Values estimated by a neural network for known or invented materials.

When the cubic Cs(111)/monoclinic ZnSiO<sub>3</sub>(100) interface is calculated with ML-r²SCAN+rVV10 with HSE06 band edges (remark: this method failed a lab check), the electron injection barrier is 0.92 eV.
When the cubic LuMg(100)/trigonal SiO<sub>2</sub>(10-10) interface is calculated with ML-r²SCAN+rVV10 with HSE06 band edges (remark: this method failed a lab check), the electron injection barrier is 2.29 eV.
We ran ML-r²SCAN+rVV10 with HSE06 band edges on P-62m Pd2Si(10-10) on Fm-3m SrO(100) (remark: this method failed a lab check) and found that its electron injection barrier is 1.90 eV.
We ran ML-r²SCAN+rVV10 with HSE06 band edges on the cubic PdAs<sub>2</sub>(110)/cubic BN(110) interface (remark: this method failed a lab check) and found that its electron injection barrier is 3.01 eV.
We ran ML-r²SCAN+rVV10 with HSE06 band edges on the orthorhombic Cu<sub>3</sub>Sn(100)/SnSe(100) [Pnma] interface (remark: this method failed a lab check) and found that its electron injection barrier is 0.47 eV.
We ran ML-r²SCAN+rVV10 with HSE06 band edges on the orthorhombic Y<sub>3</sub>Ge<sub>4</sub>(001)/trigonal MgAl<sub>2</sub>C<sub>2</sub>(0001) interface (remark: this method failed a lab check) and found that its electron injection barrier is 1.58 eV.
We ran ML-r²SCAN+rVV10 with HSE06 band edges on the cubic Co<sub>2</sub>MnSn(111)/orthorhombic Sn<sub>2</sub>S<sub>3</sub>(001) interface (remark: this method failed a lab check) and found that its electron injection barrier is 0.58 eV.
We ran ML-r²SCAN+rVV10 with HSE06 band edges on the tetragonal TiSb<sub>2</sub>(112)/tetragonal AlGaAs<sub>2</sub>(100) [zincblende (110)] interface (remark: this method failed a lab check) and found that its electron injection barrier is 0.96 eV.
We ran ML-r²SCAN+rVV10 with HSE06 band edges on the rhombohedral NiS(11-20)/orthorhombic MgB<sub>4</sub>(100) interface (remark: this method failed a lab check) and found that its electron injection barrier is 1.22 eV.
When the cubic TmAu(111)/cubic MgO(100) interface is calculated with ML-r²SCAN+rVV10 with HSE06 band edges (remark: this method failed a lab check; 4f levels left out), the electron injection barrier is 2.03 eV.
We ran ML-r²SCAN+rVV10 with HSE06 band edges on P63/mmc AuSn(10-11) on P42/mnm ZnSb2O6(001), fit 2 (remark: this method failed a lab check) and found that its electron injection barrier is 0.24 eV.
When the tetragonal Ti<sub>3</sub>Ge(110)/hexagonal CuI(0001)B interface, lattice match 3 is calculated with ML-r²SCAN+rVV10 with HSE06 band edges (remark: this method failed a lab check), the electron injection barrier is 1.42 eV.